- Fm-3m HoS(100) on Pnma SrSnO3(010), fit 2: ML-r²SCAN+rVV10 (remark: this method failed a lab check) work of separation W_sep 3.17 J/m²
- fcc Pd(111)/orthorhombic LaAsTe(001) stack: ML-r²SCAN+rVV10 (remark: this method failed a lab check) work of separation W_sep 2.37 J/m²
- tetragonal BaSrTi2O6(100) [perovskite (110)]/tetragonal BaO2(001) stack: ML-r²SCAN+rVV10 (remark: this method failed a lab check) work of separation W_sep 0.68 J/m²
- Fm-3m CaF2(111) on Pm-3m CsHgF3(110), fit 4: ML-r²SCAN+rVV10 (remark: this method failed a lab check) work of separation W_sep 0.66 J/m²
- orthorhombic BaI2(100)/orthorhombic antiperovskite Ba3GeO(010) stack: ML-r²SCAN+rVV10 (remark: this method failed a lab check) work of separation W_sep 0.55 J/m²
- tetragonal MnO2(100)/monoclinic CuAl(001) stack: ML-r²SCAN+rVV10 (remark: this method failed a lab check) work of separation W_sep 3.38 J/m²
- δ-Ni2Si(001)/orthorhombic AlGaN2(010) [wurtzite (10-10)] stack, fit 2: ML-r²SCAN+rVV10 (remark: this method failed a lab check) work of separation W_sep 2.67 J/m²
- hexagonal BaAgSb(10-10)/rhombohedral Bi(0001) stack: ML-r²SCAN+rVV10 (remark: this method failed a lab check) work of separation W_sep 0.44 J/m²
- orthorhombic NiGe(001)/tetragonal CuAl2(110) stack: ML-r²SCAN+rVV10 (remark: this method failed a lab check) work of separation W_sep 2.45 J/m²
- P63mc CdS(11-20) on I4mm BaSrTi2O6(100) [perovskite (110)]: ML-r²SCAN+rVV10 (remark: this method failed a lab check) work of separation W_sep 0.86 J/m²
- monoclinic Cu2GeS3(010)/rhombohedral Y2C(0001) stack: ML-r²SCAN+rVV10 (remark: this method failed a lab check) work of separation W_sep 2.91 J/m²
- orthorhombic ScGe(010)/tetragonal HfH2(101) stack: ML-r²SCAN+rVV10 (remark: this method failed a lab check) work of separation W_sep 1.89 J/m²
- Fm-3m Li2Se(110) on Fm-3m CaF2(110): ML-r²SCAN+rVV10 (remark: this method failed a lab check) work of separation W_sep 0.88 J/m²
- fluorite-type PtIn2(111)/cubic MgAl2O4(100) stack: ML-r²SCAN+rVV10 (remark: this method failed a lab check) work of separation W_sep 1.18 J/m²
- β-KBiS2(10-14)/trigonal La2O3(0001) stack: ML-r²SCAN+rVV10 (remark: this method failed a lab check) work of separation W_sep 0.61 J/m²
- Pm-3m ScAl3(100) on R-3m Bi4Te3(10-14): ML-r²SCAN+rVV10 (remark: this method failed a lab check) work of separation W_sep 1.34 J/m²
- rhombohedral RbHoSe2(10-14)/rhombohedral Bi2Se3(0001) stack: ML-r²SCAN+rVV10 (remark: this method failed a lab check) work of separation W_sep 0.33 J/m²
- P-6m2 MoP(10-10) on Pmna PdP2O6(010), fit 2: ML-r²SCAN+rVV10 (remark: this method failed a lab check) work of separation W_sep 0.48 J/m²
- rhombohedral CrBr3(0001)/trigonal Ag2BaS2(0001) stack: ML-r²SCAN+rVV10 (remark: this method failed a lab check) work of separation W_sep 0.37 J/m²
- trigonal BaZnO2(01-12)/tetragonal Ba2ZrO4(001) stack: ML-r²SCAN+rVV10 (remark: this method failed a lab check) work of separation W_sep 1.13 J/m²
- hexagonal Mg(10-11)/tetragonal MgSiAs2(100) stack, fit 3: ML-r²SCAN+rVV10 (remark: this method failed a lab check) work of separation W_sep 1.29 J/m²
- monoclinic MgWO4(110)/hexagonal Ru(0001) stack: ML-r²SCAN+rVV10 (remark: this method failed a lab check) work of separation W_sep 1.49 J/m²
- monoclinic Zn3Mo2O9(101)/orthorhombic PtO2(110) stack, fit 2: ML-r²SCAN+rVV10 (remark: this method failed a lab check) work of separation W_sep 1.31 J/m²
- tetragonal Sn(100)/CdNi2(001) [Pmmn] stack: ML-r²SCAN+rVV10 (remark: this method failed a lab check) work of separation W_sep 2.03 J/m²
- tetragonal TmOI(001)/orthorhombic AlInN2(100) [wurtzite (11-20)] stack: ML-r²SCAN+rVV10 (remark: this method failed a lab check) work of separation W_sep 0.34 J/m²
- cubic MgPd(110)/hexagonal SrAgP(10-10) stack: ML-r²SCAN+rVV10 (remark: this method failed a lab check) work of separation W_sep 1.30 J/m²
- orthorhombic GeSe(100)/cubic LaRu2(111) stack: ML-r²SCAN+rVV10 (remark: this method failed a lab check) work of separation W_sep 2.04 J/m²
- α-V3S(100)/monoclinic Y2Si2O7(010) stack: ML-r²SCAN+rVV10 (remark: this method failed a lab check) work of separation W_sep 1.68 J/m²
- P63/mcm Y5Ge3(0001) on Fm-3m PbSe(111): ML-r²SCAN+rVV10 (remark: this method failed a lab check) work of separation W_sep 2.46 J/m²
- monoclinic CuAl(10-1)/cubic LuS(100) stack: ML-r²SCAN+rVV10 (remark: this method failed a lab check) work of separation W_sep 1.65 J/m²
- pyrochlore Bi2Ru2O7(111)/trigonal Li2ZrF6(10-11) stack, fit 4: ML-r²SCAN+rVV10 (remark: this method failed a lab check) work of separation W_sep 0.68 J/m²
- tetragonal Pd4Se(001)/monoclinic Ga2S3(010) stack: ML-r²SCAN+rVV10 (remark: this method failed a lab check) work of separation W_sep 1.78 J/m²